Estimates for ideal, clean interfaces

Within ML-r2SCAN+rVV10, hexagonal La (0001) grown on cubic Ir (110) is found to have a separation work of 4.81 J/m^2.
P6/mmm SrPd5(11-21) on P63/mmc Zn(0001) was studied in ML-r2SCAN+rVV10, where its separation work equals 2.87 J/m^2.
Within ML-r2SCAN+rVV10, rutile RuO$_2$ (101) grown on tetragonal Mo$_2$B (001) is found to have a separation work of 4.63 J/m^2.
Within ML-r2SCAN+rVV10, cubic Nb$_3$Ge (100) grown on rhombohedral LaAlO$_3$ (01$\bar{1}$2) (remark: this method failed a lab check: work of separation) is found to have a separation work of 2.63 J/m^2.
Within ML-r2SCAN+rVV10, L12 ThRh$_3$ (111) grown on fcc Au (111) is found to have a separation work of 3.21 J/m^2.
Within ML-r2SCAN+rVV10, a film of Os (0001) on WSi-terminated W$_5$Si$_3$ (110) (W5Si3 type) (remark: this method has passed no lab check, and failed one on pairs that react) is found to have an ideal work of separation (W$_{sep}$) of 5.08 J/m^2.
Within ML-r2SCAN+rVV10, La(001) on Li-ended LiAlO2(101) (γ-LiAlO2 structure) (remark: this method failed a lab check: a work of adhesion's change between two substrates) is found to have an ideal work of separation (W$_{sep}$) of 0.79 J/m^2.
Within ML-r2SCAN+rVV10, bcc Li (110) grown on cubic ZrRu (111) is found to have a separation work of 2.58 J/m^2.
Within ML-r2SCAN+rVV10, hexagonal Hf (10$\bar{1}$0) grown on tetragonal ZrO$_2$ (100) (remark: this method failed a lab check: work of separation) is found to have a separation work of 2.15 J/m^2.
Within ML-r2SCAN+rVV10, P63/mmc Sr(0001) on R-3c Al2O3(0001) (remark: this method failed a lab check: work of separation) is found to have a separation work of 1.89 J/m^2.
Within ML-r2SCAN+rVV10, tetragonal TaO$_2$ (101) grown on rhombohedral HgIn (01$\bar{1}$2) is found to have a separation work of 1.36 J/m^2.
Within ML-r2SCAN+rVV10, monoclinic CuAl (001) grown on tetragonal InGaAs$_2$ (001) [zincblende (100)] (remark: this method failed a lab check: work of separation) is found to have a separation work of 1.77 J/m^2.
Within ML-r2SCAN+rVV10, Fd-3m ScNi2(110) on P6/mmm ZrB2(0001) is found to have a separation work of 5.35 J/m^2.
cubic Y$_2$Ti$_2$O$_7$ (100) grown on tetragonal RbAlF$_4$ (001) was studied in ML-r2SCAN+rVV10, where its separation work equals 0.34 J/m^2.
Within ML-r2SCAN+rVV10, R-3m Ba3As2O8(0001) on C2/m NiPS3(001) is found to have a separation work of 0.37 J/m^2.
trigonal Ti$_3$O (0001) grown on fcc Au (110) was studied in ML-r2SCAN+rVV10, where its separation work equals 4.12 J/m^2.
Cmcm InBr(010) on R-3m Sb2Te3(0001) was studied in ML-r2SCAN+rVV10, where its separation work equals 0.32 J/m^2.
cubic SrPd$_2$ (111) grown on orthorhombic FeP$_2$ (010) was studied in ML-r2SCAN+rVV10 (remark: this method failed a lab check: work of separation), where its separation work equals 2.45 J/m^2.
a film of Pd (111) on Sn-terminated SrSnO$_3$ (010) (orthorhombic perovskite type) was studied in ML-r2SCAN+rVV10 (remark: this method failed a lab check: a work of adhesion's change between two substrates), where its ideal work of separation (W$_{sep}$) equals 1.8 J/m^2.
Within ML-r2SCAN+rVV10, rhombohedral Ni$_3$C (10$\bar{1}$4) grown on hexagonal Sc$_5$Si$_3$ (10$\bar{1}$0) is found to have a separation work of 4.34 J/m^2.
Within ML-r2SCAN+rVV10, fcc Ac (100) grown on tetragonal BaNb$_7$O$_9$ (001) is found to have a separation work of 2.58 J/m^2.
orthorhombic AuSn$_4$ (010) grown on δ-Ni$_2$Si (101) was studied in ML-r2SCAN+rVV10, where its separation work equals 2.06 J/m^2.
CsCl-type TmTl (110) grown on cubic Cu$_3$VS$_4$ (100) was studied in ML-r2SCAN+rVV10 (remark: this method failed a lab check: work of separation), where its separation work equals 1.79 J/m^2.
orthorhombic MgB$_7$ (001) grown on rhombohedral NiCl$_2$ (0001) was studied in ML-r2SCAN+rVV10, where its separation work equals 0.39 J/m^2.